Q: What does ML-r²SCAN, from the Fermi surface give for Fe₄Si₂Pd₃Pt₃ (space group P4/mmm)?
A: The mean plasma frequency is 4.20 eV.

Task: estimate the ML-r²SCAN result for GePN₃ (space group P2₁) (300 K).
Answer: isotopically pure lattice thermal conductivity 61 W/(m K)

Task: estimate the ML-HSE result for InGaNiAg10Pt (space group I4/mmm).
Answer: estimated band gap 0.00 eV

Task: estimate the ML-r²SCAN result for a (001) slab of La₅Pt₂Zn₅ (space group C2/m).
Answer: surface energy 0.87 J/m2

Task: estimate the ML-r²SCAN with HSE06 band edges result for Au5Sn on CdSe(000-1) (remark: this method failed a lab check).
Answer: electron barrier 0.13 eV

Q: What does ML-HSE06 + spin-orbit coupling give for a Ga₀.₅In₀.₅As/In₀.₈₇₅Ga₀.₁₂₅As₀.₆₈₇₅P₀.₃₁₂₅ heterostructure grown on InP(001) (remark: this method failed a lab check)?
A: The electron barrier from the first layer into the second is -0.02 eV.

Q: What does ML-r²SCAN give for the (100) surface of Nb8SiTc4C6 (space group C2/m)?
A: The work function is 4.27 eV.

Task: estimate the ML-r²SCAN result for Zr₁₄Nb₇Ga₂Fe₄₀B₁₆ (space group Amm2).
Answer: plasma frequency 1.66 eV

Q: What does ML-r²SCAN+rVV10 give for monolayer α-In2Se3 (tetrahedral In down) on PtTe2?
A: The unrelaxed work of separation is 0.29 J/m².

Q: What does ML-HSE06 + spin-orbit coupling give for a Ge/Hg₀.₃₇₅Zn₀.₆₂₅S₀.₀₆₂₅Se₀.₉₃₇₅ heterostructure grown on Ge(110) (remark: this method failed a lab check)?
A: The electron barrier from the first layer into the second is -0.51 eV.

Q: What does ML-r²SCAN+rVV10 give for the (010) surface of CsSSe3 (space group P-1)?
A: The ionization energy is 4.59 eV.

Q: What does ML-r²SCAN give for LaPtBN (space group P4/nmm)?
A: The shear modulus is 79 GPa.